Rough figures, taken from calculations and perturbed at random.

In the case of vacancy-assisted diffusion of substitutional chromium on ruthenium sites in hcp Ru (P63/mmc), the E_f^vac from approximate r2SCAN meta-GGA is 2.88 eV.
For carbon at the nitrogen position complexed with magnesium at the aluminum position (CN–MgAl) in wurtzite AlN (P63mc), the approximate HSE06 hybrid DFT metastable (+1/0) charge transition level above the VBM is 0.75 eV.
The entry for Ga substituting for Ge or Si at the Si0.5Ge0.5/Si(111) heterointerface (1.95·10¹⁴ at./cm²) (remark: the alloy is an ordered stand-in) records the approximate HSE06 hybrid DFT interface segregation energy E_seg with respect to bulk Si as about -0.3 eV.
In this work, the segregation energy E_seg from the bulk for Al substituting for Si in plane 2 (site 1, 4 Si neighbors) at the a-Ti0.50Si0.50/Si interface, sample 23 at the approximate HSE06 + spin-orbit coupling level is about -0.47 eV.
Evaluating the migration barrier height along [0 0 1] for sodium interstitial migration in orthorhombic Si2N2O (Cmc21, charge state +1) with approximate r2SCAN meta-GGA gives 0.6 eV.
Next is the HfNCl/BiITe vdW heterojunction, where approximate r2SCAN+rVV10 with HSE06 band edges puts the conduction-band offset (top layer minus the bottom layer) at about 0.80 eV.
This section concerns arsenic interstitial migration in monoclinic HfO2 (P21/c, charge state +3), whose migration barrier height along [1 0 1] in approximate r2SCAN meta-GGA is 2.78 eV.
With the approximate r2SCAN meta-GGA functional, the segregation energy at the most favorable site for the W impurity in Au at T = 650 K works out to -0.4 eV.
Question: For a-Ti0.50Si0.50/Si (wide contact sample 9, dopant: S_Si, plane 4, site 8, NN: 4 Si), what is the segregation energy E_seg from the bulk in approximate HSE06 + spin-orbit coupling? Answer: -0.81 eV.
The (+3/+1) charge transition level below the CBM that approximate HSE06 hybrid DFT assigns to Cl on O's site next to Sr on Zr's site in monoclinic ZrO2 (P21/c) (remark: Cl_O–Sr_Zr(+1) has rearranged away from the named sites; the host may rearrange around Cl_O–Sr_Zr(+1)) is 4.66 eV.
Approximate r2SCAN+rVV10 with HSE06 band edges valence-band offset (film minus the substrate) for the LiTa3O8(110)/BaZrO3(110) interface: about -0.5 eV.
When Mg migration by the interstitial mechanism in Ge (Fd-3m, diamond-cubic, charge +2) is treated with approximate r2SCAN meta-GGA, the migration barrier in all three dimensions is about 0.11 eV.
The predicted interface segregation energy E_seg with respect to bulk Si for Sn substituting for Ge or Si at the Si/Si0.75Ge0.25(001) interface (1.66·10¹⁴ at./cm²) (remark: the alloy is an ordered stand-in), using approximate HSE06 hybrid DFT, is -0.02 eV.
Approximate r2SCAN with HSE06 band edges predicts the electron barrier height for GdB6 on β-Ga2O3(-201) (remark: this method failed its lab check; 4f levels left out) to be about -0.8 eV.
We consider the GaSe/MoSi2N4 vdW heterojunction (remark: this method failed a lab check: barrier for holes), for which the approximate r2SCAN+rVV10 with HSE06 band edges valence-band offset (bottom layer minus the top layer) is about -0.33 eV.
At the approximate r2SCAN meta-GGA level, the upper-bound estimate of the three-dimensional migration energy barrier for sodium interstitial migration in α-quartz GeO2 (P3121, charge state +1) (remark: 1 of the search's elastic bands or relaxations gave no result, which could hide a lower path) is about 1.5 eV.
Using approximate HSE06 hybrid DFT, we find that the migration barrier in all three dimensions for Hf migration by the vacancy mechanism in In2O3 (Ia-3, bixbyite, on In's site, paired with a vacancy of In, charge -2) is about 2.98 eV.
With approximate HSE06 hybrid DFT, the donor ionization energy (+1/0) for boron at the silicon position complexed with boron at the silicon position (BSi–BSi) in beta-Si3N4 (remark: the host may rearrange around B_Si–B_Si(+1); the host may rearrange around B_Si–B_Si(0)) is 5.13 eV.
